{"formula": "cubic Al4FeZnO8", "sg": "F-43m", "xc": "ML-r2SCAN+U", "me* [m₀]": 0.62}
{"formula": "interface of HgCdS (Hg fraction 0.0625) with AlAs on a (001) GaAs substrate", "xc": "ML-HSE06 with spin–orbit coupling", "remark": "this method failed a lab check", "valence band offset Ev(Hg0.0625Cd0.9375S) − Ev(AlAs) [eV]": -0.88}
{"formula": "interface of BiAlO3 with KNbO3 on a (001) La0.5Y0.5ScO3 substrate", "xc": "an ML model of a dielectric-dependent hybrid with spin–orbit coupling", "remark": "this method failed a lab check", "conduction band offset Ec(KNbO3) − Ec(BiAlO3) [eV]": -0.24}
{"formula": "cubic NaBr(100) on hexagonal Ru(10-10), coincidence cell 4", "xc": "ML-r2SCAN+rVV10", "remark": "this method failed a lab check", "ideal work of separation [J/m^2]": 0.89}
{"formula": "ScAgTe2", "sg": "P3m1", "case": "neutral Ag vacancy, Ag-rich", "xc": "ML-r2SCAN+rVV10", "formation enthalpy [eV]": -0.02}
{"formula": "cubic GaCo3C(110) surface", "sg": "Pm-3m", "xc": "ML-LDA", "surface energy σ [J/m^2]": 2.53}
{"formula": "1L-PdSe2 supported on Ag(110)", "xc": "ML-r2SCAN+rVV10 with HSE06 band edges", "remark": "this method failed a lab check", "n-type SBH [eV]": 0.69}
{"formula": "Ta4BN2", "sg": "Cmcm", "xc": "ML-r²SCAN", "electron-phonon resistivity at 300 K [uOhm cm]": 53}
{"formula": "Hf3NiTi2", "sg": "Cmcm", "case": "neutral Ni vacancy, Ni-rich", "xc": "ML-r²SCAN", "formation enthalpy [eV]": 2.12}
{"formula": "BaPbS2", "sg": "Pc", "xc": "ML-r2SCAN+rVV10", "effective hole mass [m₀]": 0.61}
{"formula": "perovskite KMgH3(110) on trigonal Nd2O2Se(0001)", "xc": "ML-r2SCAN+rVV10", "remark": "this method failed a lab check", "ideal work of separation [J/m^2]": 1.00}
{"formula": "interface of BaZr0.75Ti0.25O3 with Sr0.5Ca0.5ZrO3 on a (001) Ba0.5Ca0.5HfO3 substrate", "xc": "an ML model of a dielectric-dependent hybrid with spin–orbit coupling", "remark": "this method failed a lab check", "valence band offset Ev(BaZr0.75Ti0.25O3) − Ev(Sr0.5Ca0.5ZrO3) [eV]": 0.35}